Predictions of a model fitted to DFT for real and hypothetical materials

With ML-DFT (r2SCAN), we obtain for Ba8CuNi3 [C222] a resistivity scaling figure of merit ρλ for the best axis of 43.1 ×10⁻¹⁶ Ω m².